Surrogate-model predictions for possibly hypothetical materials (not first-principles results):

compound  symmetry  functional  remark  result
TlP4N7  Pmn21  ML-r²SCAN  -  effective mass of electrons 0.95 m_e
Sc7Al2ZnSi7Sn3  No. 189  ML-r²SCAN  -  bulk modulus K 89 GPa
amorphous Si0.52Mg0.48O1.09N0.29  -  ML-r²SCAN  a learned potential made the glass  per-atom formation energy -2.50 eV/atom
amorphous Ta45Bi34Se21 (at.%)  -  ML-r²SCAN  a learned potential made the glass  εs 22.7
NaRb2SbCl6  No. 225  ML-r2SCAN+rVV10  -  effective mass (holes) 1.99 m_e
La4Rh3/H-terminated diamond(110) stack  -  ML-r2SCAN with HSE06 band edges  this method failed a lab check  φBn 3.74 eV
Os3Ba4KO12  No. 229  ML-r²SCAN  without LO-TO splitting  highest-frequency Γ mode without LO–TO splitting 791 cm-1
WY on amorphous HfO2  -  ML-r²SCAN  a learned potential made the glass  work per unit area to separate the interface without relaxation 3.38 J/m^2